Task: estimate the ML-r²SCAN result for the (111) surface plane of SrCuZn₆ (space group P4/mmm).
Answer: E_vac − EF 3.5 eV